Estimated by a model fitted to DFT

At the estimated hybrid DFT (HSE06) level, the vacancy–Lu complex (V(Hf)–Lu(Hf)) in baddeleyite-type hafnium dioxide shows an Eb (isolated defects minus complex) for neutral pair from neutral constituents of 0.87 eV.